Estimates, from a fitted model

Columns: ML-estimated melting point [K]; ML-estimated Debye temperature θ_D [K]; ML-estimated bulk modulus [GPa]; ML-estimated shear modulus [GPa]
O<sub>6</sub>S<sub>5</sub>I<sub>2</sub>N<sub>2</sub>: 401, 180, 13, 7.6
Ga<sub>2</sub>CuO<sub>4</sub>: 1599, 517, 180, 70
SrK<sub>2</sub>Ge<sub>5</sub>O<sub>12</sub>: 1405, 403, 72, 35.4
W<sub>5</sub>Mn<sub>8</sub>N<sub>5</sub>: 1766, 397, 230, 118
Li<sub>3</sub>SmBr<sub>6</sub>: 796, 186, 22, 11.5
PICl<sub>6</sub>: 306, 139, 7.9, 4.55
Mg<sub>2</sub>Yb<sub>3</sub>: 891, 165, 25, 14.8
CuMn<sub>2</sub>Sb: 1109, 250, 69, 36.1
TlCs: 712, 102, 13, 6.2
S2Li: 698, 381, 35, 21.5
NaCs<sub>2</sub>Sb: 799, 119, 14, 5.9
CrYbIn: 1262, 219, 59, 31.2
HoHBr3Cl: 609, 142, 16, 7.8
Ho<sub>3</sub>CH<sub>5</sub>: 1589, 378, 90, 53
Cd<sub>2</sub>Hf<sub>3</sub>Te<sub>8</sub>: 1369, 161, 39, 17.4
NaCa4(BN2)3 [Im-3m]: 1666, 535, 90, 47.4
Ag<sub>3</sub>Ta<sub>5</sub>: 1895, 252, 170, 62
Nb<sub>3</sub>NdO<sub>9</sub>: 1873, 469, 140, 71
GdO: 2836, 366, 150, 82
V<sub>2</sub>HfS<sub>4</sub>O<sub>19</sub>: 816, 361, 29, 25.5
MoCl6: 394, 170, 11, 6.8
Cu<sub>2</sub>FeAsSe<sub>4</sub>: 858, 236, 55, 21.6
Ni<sub>3</sub>I: 1277, 233, 75, 28.8
cubic Zr<sub>2.86</sub>N<sub>3.4</sub>O<sub>0.6</sub> [I-43d, no. 220]: 2654, 567, 220, 121
YbMn5: 1328, 318, 80, 52
Si<sub>5</sub>O<sub>25</sub>As<sub>6</sub>: 1258, 539, 72, 56
C<sub>6</sub>Bi<sub>4</sub>O<sub>2</sub>: 905, 166, 26, 14.4
Se3Mo: 1093, 208, 36, 21.6
orthorhombic NdK<sub>2</sub>Br<sub>5</sub> [Pnma, no. 62]: 854, 157, 18, 8.9
AsMo<sub>8</sub>: 2235, 397, 250, 105
FeBr6: 349, 120, 10, 5.5
Sn<sub>3</sub>Sr<sub>2</sub>: 1169, 197, 38, 19.6